Surrogate-model predictions

crystal & case & functional & E_B (neutral) [eV] \\
\hline
4H-SiC & complex of B in place of one Si atom and a F_i interstitial & estimated HSE06 & 3.51 \\